Properties predicted by machine learning for materials that may not exist (not calculations).

triclinic Ni2Cu13(011) [P-1] / an ML model of the study of adsorption in HSE06+D4 (starting from r2SCAN's structures) / O adsorption energy (HSE06+D4): 0.59 eV
cubic Lu2Hf2O7 [Fd-3m] / ML-r²SCAN / static dielectric constant: 43.0
Al3W on amorphous Al2O3 with 2 O/nm² between them / ML-r²SCAN (remark: a learned potential made the glass; this method failed a lab check) / effective metal work function: 3.81 eV
CrTi2N3 [Immm], (012) surface / ML-LDA / surface energy γ: 1.93 J/m2
TiCr2 contact to β-Ga2O3(001) / ML-r²SCAN / interfacial energy γ: -1.67 J/m2
amorphous Zr33Si29Al27B11 oxide / ML-r2SCAN with HSE06's shift (remark: a learned potential made the glass; this method failed a lab check) / predicted optical band gap (Tauc): 5.56 eV
monoclinic Nb4Ir2In5 [P2/m] / ML-r²SCAN / ħω_p: 2.72 eV
VH2(111) [Fm-3m] on a Bi(0001) [R-3m] substrate / ML-r2SCAN+rVV10 (remark: this method failed a lab check) / work per unit area to separate the interface into two free surfaces: 0.56 J/m2
RhGe contact to 3C-SiC(100) / ML-r2SCAN with HSE06 band edges (remark: this method failed a lab check) / φ_Bn: 0.70 eV
monoclinic Rb3BTe3 [P21/c] / ML-r2SCAN+rVV10 / conduction-band effective mass: 2.32 m0
Cmc21 Al4CO4(010) on Pmc21 AlInN2(100) [wurtzite (11-20)], fit 2 / ML-r2SCAN+rVV10 with HSE06 band edges / E_v(Al4CO4) - E_v(AlInN2): -0.99 eV
monoclinic Cu7MnTa16O48(31-1) [C2/m] / ML-r2SCAN+U / surface energy γ: 1.23 J/m2
tetragonal Cu7Co [P4/mmm] / ML-r²SCAN / modulus of elasticity in shear: 60 GPa
MgSTe (56.25% Te)/AlSb heterojunction (substrate: GaSb(001)) / ML-HSE06 with spin–orbit coupling (remark: this method failed a lab check) / E_v(MgS0.4375Te0.5625) - E_v(AlSb): -1.45 eV
tetragonal Zr3RuGa3Sb2 [P-4m2] / ML-r²SCAN / ħω_p: 2.93 eV
orthorhombic ordered Zn0.75Mg0.25(130) [Cmcm] / an ML model of the study of adsorption in HSE06+D4 (starting from r2SCAN's structures) / N adsorption energy (HSE06+D4): 0.12 eV
Sn(101)/1L ZrNCl contact / ML-r2SCAN+rVV10 with HSE06 band edges (remark: this method failed a lab check) / φ_Bn: 0.18 eV
rhombohedral Zn14GeF13 [R-3m] / ML-r²SCAN / modulus of elasticity in shear: 15.0 GPa
orthorhombic AgCd2ScS4 [Pmn21] / ML-r²SCAN / static dielectric constant: 9.1
orthorhombic ScLiNi2Ga4 [Amm2] / ML-r²SCAN / bulk modulus K: 107 GPa
cubic Mn2Al3Pt [Fd-3m], diffusion of interstitial Al, path: the easiest / ML-r2SCAN on a learned potential's paths / migration energy: 0.88 eV
amorphous Si25.8Al10.5O56N7.6 / ML-r²SCAN (remark: a learned potential made the glass) / energy of formation (E_form): -2.68 eV per atom
Ru(10-10)/1L WSi2N4 contact / ML-r2SCAN+rVV10 / energy per unit area to separate the interface into unrelaxed slabs: 0.61 J/m2
HfSn3O8 [P2/c] / ML-r²SCAN / formation energy per atom: -2.35 eV per atom
trigonal Hf10AuSn7(11-20) [P-31m] / ML-r²SCAN / work function Φ: 4.34 eV
two-layer AuAgCl4 / ML-r2SCAN+rVV10 (remark: this method failed a lab check) / energy per unit area required to separate the layers: 0.233 J/m2
orthorhombic MnCo3B2(111) [Fmm2] / ML-r²SCAN / surface energy γ: 2.66 J/m2
orthorhombic Na2Se3 [Cmc21], Na vacancy hopping, ion charge: 1, path: the easiest / ML-r2SCAN+rVV10 on a learned potential's paths / migration energy: 0.36 eV
Sr2V2O7 [Ima2] / ML-r²SCAN / ion-clamped dielectric constant: 5.09
trigonal SrZn2As2 [P-3m1] / ML-r2SCAN, without spin-orbit coupling, over all directions / conduction-band effective mass: 0.173 m0
Mo(110)/1L WS2 contact / ML-r2SCAN+rVV10 with HSE06 band edges (remark: this method failed a lab check) / φ_Bn: 0.75 eV
orthorhombic KCu2FeV2O9 [Cmcm] / ML-r2SCAN+U / effective mass of a hole (m*_h): 7.6 m0